Crystal	Symmetry	Functional	Remark	Result
MnO6Pd2	No. 15	ML-r2SCAN+U and HSE06	-	IR intensity of the most intense mode 1928 km/mol
amorphous Al73B17Ti10 oxide	-	ML-r2SCAN+rVV10	a learned potential made the glass	average bond distance 1.78 angstrom
LiSr2TcO6	P21/c	ML-hybrid DFT (HSE06)	-	predicted SOC-corrected band gap 2.4 eV
C2/c Y2MoO6(010) on Pm-3m KHgF3(100)	-	ML-r2SCAN+rVV10	-	interface dipole potential 1.2 eV
UO2(HSO4)2	P21/c	ML-DFT (r2SCAN)	-	predicted SOC-corrected minimum direct gap 2.5 eV
InPd4Ti3	No. 166	ML-DFT (r2SCAN)	-	compressional wave velocity 4.7 km/s
BaMg5Pt4Si5Sr	No. 160	ML-DFT (r2SCAN)	-	mean sound velocity v_m 2.9 km/s
As2Nb2O9Rb2	No. 62	ML-r2SCAN+U shifted to the HSE06 gap	-	reciprocal dispersive power 22